# Neural-network predictions

With ML-DFT-r2SCAN, we obtain for the (001) surface of Nb4P3N in Imm2 a WF of 4.87 eV. With ML-r2SCAN+U, we obtain for the (110) facet of HgMo₂Te₄ in Fd-3m a specific surface energy of 0.56 J/m^2. With an ML model of a dielectric-dependent hybrid with spin–orbit coupling, we obtain for AgNbO3/Ba0.5Sr0.5GeO3 on SrHf0.5Sn0.5O3(001) (remark: this method failed a lab check) a valence-band offset (AgNbO₃ minus Ba₀.₅Sr₀.₅GeO₃) of 0.37 eV. Calculations on Zr₂Sc₃Be₂Te₅ in Pmc2₁ with ML-DFT-r2SCAN yield a plasma frequency ωp of 2.12 eV. With ML-DFT-r2SCAN, we obtain for NaNiF₅ in P2₁2₁2₁ a high-frequency dielectric constant of 2.84. With ML-r2SCAN+rVV10, we obtain for the orthorhombic GeSe(100)/tetragonal InGaP₂(100) [zincblende (110)] interface (remark: this method failed a lab check) an interfacial work of separation of 0.47 J/m^2. With ML-DFT-r2SCAN, we obtain for Zr₆AuC₄ in C2/m a rigidity modulus of 93 GPa. Calculations on Rh₂PtSb in Fm-3m with ML-DFT-r2SCAN yield a bulk modulus K of 222 GPa.